Estimated by a model fitted to DFT

When monoclinic Ni3Sn4 (001) on top of rhombohedral Ni3S2 (10-11) is calculated with ML-estimated r2SCAN+rVV10, the separation work is 1.51 J/m^2. We ran ML-estimated r2SCAN+rVV10 on orthorhombic Cr3C2 (100) on top of fcc Cu (100) and found that its separation work is 3.75 J/m^2. When cubic ScAs (100) on top of tetragonal CrO2 (101) is calculated with ML-estimated r2SCAN+rVV10, the separation work is 1.89 J/m^2. We ran ML-estimated r2SCAN+rVV10 on Pm-3m Ba3SnO(110) on Pm-3m MgPd(110) and found that its separation work is 1.01 J/m^2. We ran ML-estimated r2SCAN+rVV10 on Sr (111) deposited on ZnWO4 (010) (wolframite type) (remark: this method failed a lab check: a work of adhesion's change between two substrates) and found that its ideal work of separation (W_sep) is 1.63 J/m^2. When tetragonal ZnSnAs2 (100) on top of cubic RbMnF3 (100) is calculated with ML-estimated r2SCAN+rVV10, the separation work is 0.77 J/m^2. When CuPd (110) deposited on YAlO3 (001) (orthorhombic perovskite type) is calculated with ML-estimated r2SCAN+rVV10 (remark: this method failed a lab check: a work of adhesion's change between two substrates), the ideal work of separation (W_sep) is 1.47 J/m^2. We ran ML-estimated r2SCAN+rVV10 on cubic FeCo (110) on top of palmierite-type Ba3V2O8 (01-12) (remark: this method failed a lab check: work of separation) and found that its separation work is 0.89 J/m^2. When trigonal Ho2O2Se (0001) on top of monoclinic HfO2 (10-1) is calculated with ML-estimated r2SCAN+rVV10, the separation work is 1.8 J/m^2. When trigonal SiO2 (10-10) on top of rhombohedral CdCN2 (01-12) is calculated with ML-estimated r2SCAN+rVV10, the separation work is 2.2 J/m^2. When orthorhombic PtSi (100) on top of trigonal BaMg2Sb2 (10-11) is calculated with ML-estimated r2SCAN+rVV10 (remark: this method failed a lab check: work of separation), the separation work is 1.31 J/m^2. We ran ML-estimated r2SCAN+rVV10 on cubic NdB6 (111) on top of tetragonal Pd4S (100) and found that its separation work is 3.14 J/m^2.